monoclinic Hg2SnS4 in P2_1/c, no. 14, (110) slab; ML-DFT-r2SCAN; VBM depth below vacuum 6.19 eV
LaSi2/Ge(111) interface; ML-DFT-r2SCAN; interface energy E_int -0.14 J/m²
monolayer HfSe2 on Cu(110); ML-r2SCAN+rVV10 with HSE06 band edges (remark: this method failed a lab check); n-type Schottky barrier 0.18 eV
monoclinic Ba2SrTeO6 in Cm, no. 8; ML-DFT-PBEsol; predicted band gap E_g 3.49 eV
BiIn2S4 in P4/nnc; ML-r2SCAN+rVV10; bulk modulus K 24.1 GPa
tetragonal LaZrAs in P4/nmm, no. 129, paired As-on-Zr and Zr-on-As antisites, charge: 0; ML-r2SCAN+rVV10; antisite pair formation energy (nearby sites) 3.29 eV
amorphous AlHfOxNy (Al:Hf = 61:39, O:N = 95:5); ML-DFT-r2SCAN (remark: a learned potential made the glass); static dielectric constant 13.0
Cr in Cu at 600 K; ML-DFT-r2SCAN; intergranular segregation free energy -0.31 eV
Pm-3m ScRh3(100) on P-4m2 AlGaAs2(001) [zincblende (100)]; ML-r2SCAN+rVV10 with HSE06 band edges (remark: this method failed a lab check); n-type Schottky barrier 1.00 eV
trigonal LiNO2 in P3_121, no. 152; ML-DFT-r2SCAN (remark: without LO-TO splitting); top zone-centre optical mode 1431 cm^-1
AuTi on amorphous SiO2; ML-DFT-r2SCAN (remark: a learned potential made the glass; this method failed a lab check); WF_eff 4.13 eV
AlGaAs (Al content 68.75%)/In0.5625Al0.375Ga0.0625As0.625P0.375 heterojunction grown on GaAs(001); ML-HSE06+SOC (remark: this method failed a lab check); E_v(first layer) - E_v(second layer) -0.16 eV
Ti3Mo–Al2O3 interface; ML-DFT-r2SCAN (remark: a learned potential made the glass; this method failed a lab check); WF_eff 3.72 eV
amorphous Sn0.1As0.43Sb0.06Te0.41; ML-r2SCAN with HSE06's shift (remark: a learned potential made the glass; this method failed a lab check); predicted optical gap E_opt from Tauc extrapolation 0.46 eV
tetragonal SnF4(001) on top of trigonal SiO2(10-10); ML-r2SCAN+rVV10 (remark: this method failed a lab check); ideal work of separation 2.07 J/m²
orthorhombic FeP2(101)/tetragonal BaWO4(001) interface; ML-r2SCAN+rVV10 with HSE06 band edges; E_v(film) - E_v(substrate) 3.59 eV
monoclinic LiWP2O7 in P2_1, no. 4; ML-r2SCAN+U; modulus of elasticity in shear 37.5 GPa
orthorhombic Ag4Ge2Se3S3 in Pmm2, no. 25; ML-DFT-r2SCAN (remark: without LO-TO splitting); top zone-centre optical mode 375 cm^-1
rhombohedral Ge3OTe3 in R-3, no. 148; ML-DFT-r2SCAN; predicted band gap E_g 0.31 eV
rhombohedral LaHfSi4Ag12 in R-3m, no. 166; ML-DFT-r2SCAN; bulk modulus K 104 GPa
monoclinic AgCo7Sb24Se48 in Cm, no. 8; ML-r2SCAN+rVV10; ΔH_f -0.25 eV atom⁻¹
RuGe in P213, Ga on Ge's site, in the growth that favours it most; ML-r2SCAN with HSE06 band edges (remark: further charges may be stable); defect formation energy with E_F halfway between the VBM and CBM 0.06 eV
amorphous HfZrOxNy (Hf:Zr = 93:7, O:N = 50:50); ML-r2SCAN+rVV10 (remark: a learned potential made the glass); gravimetric density 9.82 g cm⁻³
KNbO3/LaAlO3 on LaAl0.75Lu0.25O3(001); an ML model of a dielectric-dependent hybrid+SOC (remark: this method failed a lab check); E_c(second layer) - E_c(first layer) 2.60 eV
Nd2CuAlO6 in P21/c; ML-DFT-HSE06; high-frequency dielectric constant 5.53
orthorhombic KLa2CuSe4 in Cmcm, no. 63; ML-r2SCAN+rVV10 (remark: without LO-TO splitting); top zone-centre optical mode 203 cm^-1
Cd(0001) on ZrO2(110) (polar orthorhombic hafnia structure); ML-r2SCAN+rVV10 with HSE06 band edges; n-type Schottky barrier 1.93 eV
amorphous Sc0.51Si0.31Sr0.18O1.565; ML-DFT-r2SCAN (remark: a learned potential made the glass); formation energy per atom -3.40 eV atom⁻¹
monoclinic Cu2Ga2SeS3 in C2, no. 5, Se monovacancy (VSe), at the defect's most favorable μ limit; ML-r2SCAN with HSE06 band edges (remark: further charges may be stable); defect formation energy with E_F halfway between the VBM and CBM 1.77 eV
monoclinic InTeF in P2_1/m, no. 11; ML-r2SCAN+rVV10; electron effective mass 0.32 m₀
tetragonal dicesium cadmium tetrabromide (Cs2CdBr4) in I4/mmm, no. 139; ML-DFT-HSE06; high-frequency dielectric constant 3.04
Nb6C3N2 in C2/m, (10-1) surface; ML-DFT-PBEsol; specific surface energy 1.96 J/m²